Machine-learning estimates, not calculations

ML-estimated HSE06 predicts that the Nb_Hf-Sr_Hf pair in polar orthorhombic HfO2 has a pair binding energy (Nb_Hf(+1) + Sr_Hf(0) → Nb_Hf–Sr_Hf(+1)) of 0.36 eV.
ML-HSE06 predicts that Li on Zn's site next to Ti on Zn's site in wurtzite ZnO (P63mc) has an energy gain upon Li_Zn(-1) + Ti_Zn(+2) → Li_Zn–Ti_Zn(+1) of 1.12 eV.
ML-HSE06 predicts that diffusing Ga interstitials with charge +3 in Y3Al5O12 (garnet) has a migration barrier of 0.85 eV.
ML-estimated HSE06 predicts that the 1NN complex of one Cu atom in an interstitial position with a vacant Ga site in wurtzite GaN has a binding energy with the Fermi level at the valence band's top of 1.38 eV.
ML-predicted HSE06 gives a complex of a Ge atom occupying an Al site and interstitial Li in α-Al2O3 (remark: shallow levels aren't counted) a E(-1/-2) − E_VBM of 7.14 eV.
estimated HSE06 gives a lithium atom at an interstitial site beside a germanium atom occupying a magnesium site in rock-salt MgO (remark: shallow levels aren't counted) a transition level above valence band (+1/-1) of 5.48 eV.
ML-predicted HSE06 predicts that one Fe atom in an interstitial position adjacent to substitutional W on the Ga site in zinc-blende GaAs has a binding energy, neutral complex from neutral partners of 0.47 eV.
ML-HSE06 predicts that the Mn_Ga substitutional defect and the Al-on-Ga substitution side by side in β-Ga2O3 (remark: shallow levels aren't counted) has a +1/0 level, VBM-referenced of 1.71 eV.
estimated HSE06 predicts that the Ca_Hf-Y_Hf pair in Hf0.5Zr0.5O2 in hafnia's polar orthorhombic form, with Hf and Zr in alternate (001) planes (remark: shallow levels aren't counted) has a ε(+1/0) − E_V of 0.63 eV.
estimated r2SCAN gives interstitial As atoms [-1] in SiC (3C) a migration enthalpy of 1.83 eV.
ML-estimated HSE06 predicts that interstitial beryllium beside tantalum replacing a silicon atom in β-Si3N4 (P63/m) (remark: shallow levels aren't counted) has a transition level above valence band (-2/-3) of 5.54 eV.
ML-predicted r2SCAN gives Fe_int carrying total charge +4 in ZrO2 (P42/nmc) (tetragonal) a diffusion barrier of 2.32 eV.
ML-estimated r2SCAN gives the Li_Ga–V_Ga complex carrying total charge +1 in GaSb (zinc-blende) a diffusion barrier of 1.32 eV.
ML-predicted DFT-HSE06 gives a defect pair of a nitrogen atom occupying an oxygen lattice site and an interstitial vanadium atom in rutile (TiO₂) (remark: shallow levels aren't counted) a transition level ε(2+/+) measured from the VBM of 2.15 eV.
estimated HSE06 predicts that the Al interstitial carrying total charge -1 in diamond has an activation energy for migration of 3.26 eV.
ML-predicted HSE06 predicts that Ca at a site normally held by Be in the first coordination shell of one Ta atom in place of a host Be atom in wurtzite BeO has a binding energy (Fermi level at the conduction band's bottom) of 0.36 eV.
ML-predicted HSE06 gives the H_i defect and Na occupying one Si site side by side in alpha-quartz SiO2 (P3221) a binding energy evaluated at mid-gap of 4.19 eV.
ML-estimated HSE06 gives the Ga-on-B substitution with a single Co interstitial as its nearest neighbour in c-BN (remark: shallow levels aren't counted) a depth of the +2/+1 level below the CBM of 4.06 eV.
ML-HSE06 predicts that the nearest-neighbour pair of Nb substituting for Si and substitutional Sr on the Zr site in zircon (ZrSiO4) has a binding energy with the Fermi level at the valence band's top of -0.07 eV.
estimated HSE06 gives a nearest-neighbor pair of a Li atom at an interstitial site and interstitial C in wurtzite AlN (P63mc) a complex binding energy, C_i(-2) + Li_i(+1) → C_i–Li_i(-1) of 2.24 eV.
ML-predicted HSE06 predicts that the Se-on-S substitution adjacent to the Fe_i defect in 2H-MoS2 (P63/mmc) has a binding energy associated with Se_S(0) + Fe_i(+2) → Se_S–Fe_i(+2) of -0.03 eV.
surrogate r2SCAN gives interstitial W atoms with charge +3 in zinc-blende ZnS a diffusion barrier of 1.38 eV.
ML-estimated HSE06 predicts that the nearest-neighbour configuration of H at an interstitial site and the As-on-O substitution in bixbyite In2O3 (Ia-3) has a neutral-state association energy of 1.51 eV.
surrogate HSE06 predicts that C on O's site next to Fe on Hf's site in hafnon, HfSiO4 has an energy lowering upon pairing, C_O(+3) + Fe_Hf(-1) → C_O–Fe_Hf(+2) of 3.42 eV.